| Crystal | Functional | Remark | Elastic modulus (E) [GPa] |
|---|---|---|---|
| amorphous silicon gallium titanium oxide (Si₀.₅₃Ga₀.₃₃Ti₀.₁₄O₁.₈₃₅) | ML-r2SCAN+rVV10 | a learned potential made the glass | 68 |
| amorphous Si₃₃.₃B₆.₇Al₁.₇O₁₆.₉N₄₁.₄ | ML-r2SCAN+rVV10 | a learned potential made the glass | 196 |
| amorphous B-Y (43 at.% Y, balance B) | ML-r2SCAN meta-GGA | a learned potential made the glass; the modulus is about 15% above a fully relaxed glass's | 89 |
| amorphous gallium germanium tin oxide (Ga₀.₄₃Ge₀.₃₉Sn₀.₁₈O₁.₇₈₅) | ML-r2SCAN+rVV10 | a learned potential made the glass | 95 |
| amorphous Se-Sb-Ge (39 at.% Sb and 18 at.% Ge, balance Se) | ML-r2SCAN+rVV10 | a learned potential made the glass | 25.2 |
| amorphous germanium silicon bismuth oxide (Ge₀.₄Si₀.₄₁Bi₀.₁₉O₁.₉₀₅) | ML-r2SCAN+rVV10 | a learned potential made the glass | 50.9 |
| amorphous Ag-Si-Ge (26 at.% Si and 18 at.% Ge, balance Ag) | ML-r2SCAN+rVV10 | a learned potential made the glass | 60 |
| amorphous Te-S-Sn-Ga (29 at.% S, 10 at.% Sn and 9 at.% Ga, balance Te) | ML-r2SCAN+rVV10 | a learned potential made the glass | 23.2 |
| amorphous As-Te-Ge (32 at.% Te and 19 at.% Ge, balance As) | ML-r2SCAN+rVV10 | a learned potential made the glass | 25.8 |
| amorphous As-Se-Ag-Ge (30 at.% Se, 16 at.% Ag and 10 at.% Ge, balance As) | ML-r2SCAN+rVV10 | a learned potential made the glass | 33.9 |
| amorphous Ta72B19Si9 | ML-r2SCAN meta-GGA | a learned potential made the glass; the modulus is about 15% above a fully relaxed glass's | 205 |
| amorphous lanthanum titanium hafnium oxide (La₀.₅₇Ti₀.₂₄Hf₀.₁₉O₁.₇₁₅) | ML-r2SCAN+rVV10 | a learned potential made the glass | 96 |
| amorphous Si73Al16Zr7Co4 oxynitride with 48% N | ML-r2SCAN+rVV10 | a learned potential made the glass | 160 |
| amorphous (La₀.₈₄Lu₀.₁₆)₂O₃ | ML-r2SCAN+rVV10 | a learned potential made the glass | 80 |
| amorphous Si50Na35B15 oxide | ML-r2SCAN+rVV10 | a learned potential made the glass | 45.0 |
| amorphous Si₂₃.₇Lu₁₅.₈O₃₉.₃N₂₁.₂ | ML-r2SCAN+rVV10 | a learned potential made the glass | 124 |
| amorphous Te-Hf-Ag (32 at.% Hf and 29 at.% Ag, balance Te) | ML-r2SCAN+rVV10 | a learned potential made the glass | 51.5 |
| amorphous Al₁₇.₃B₁₀.₁Si₈.₄Zr₆.₃O₃₁.₈N₂₆ | ML-r2SCAN+rVV10 | a learned potential made the glass | 146 |
| amorphous Hf₁₇.₆La₉Zr₈.₆Ba₅.₇O₃₄.₃N₂₄.₈ | ML-r2SCAN+rVV10 | a learned potential made the glass | 99 |
| amorphous Ge-Si-W (31 at.% Si and 26 at.% W, balance Ge) | ML-r2SCAN+rVV10 | a learned potential made the glass | 122 |
| amorphous Ti92Si8 oxide | ML-r2SCAN+rVV10 | a learned potential made the glass | 117 |
| amorphous W-P-Si (12 at.% P and 5 at.% Si, balance W) | ML-r2SCAN meta-GGA | a learned potential made the glass; the modulus is about 15% above a fully relaxed glass's | 227 |
| amorphous Sn52Ga35Al13 oxide | ML-r2SCAN+rVV10 | a learned potential made the glass | 134 |
| amorphous Cu-B-Si (27 at.% B and 22 at.% Si, balance Cu) | ML-r2SCAN meta-GGA | a learned potential made the glass; the modulus is about 15% above a fully relaxed glass's | 120 |
| amorphous SiN₁.₅ (density 3.016 g/cm³) | ML-r2SCAN+rVV10 | a learned potential made the glass | 269 |
| amorphous Ta45La29Ca18B8 oxynitride with 22% N | ML-r2SCAN+rVV10 | a learned potential made the glass | 87 |
| amorphous hafnium niobium tantalum oxide (Hf₀.₆₅Nb₀.₂₃Ta₀.₁₂O₂.₁₇₅) | ML-r2SCAN+rVV10 | a learned potential made the glass | 125 |
| amorphous C51Si21N20H8 at 2.328 g/cm³ | ML-r2SCAN+rVV10 | a learned potential made the glass | 181 |
| amorphous niobium titanium silicon oxide (Nb₀.₅Ti₀.₂₉Si₀.₂₁O₂.₂₅) | ML-r2SCAN+rVV10 | a learned potential made the glass | 76 |
| amorphous W52Ca48 oxide | ML-r2SCAN+rVV10 | a learned potential made the glass | 47.1 |
| amorphous (Y₀.₄₁La₀.₃Al₀.₂₉)₂O₃ | ML-r2SCAN+rVV10 | a learned potential made the glass | 100 |
| amorphous Fe-P-Ca (23 at.% P and 21 at.% Ca, balance Fe) | ML-r2SCAN meta-GGA | a learned potential made the glass; the modulus is about 15% above a fully relaxed glass's | 81 |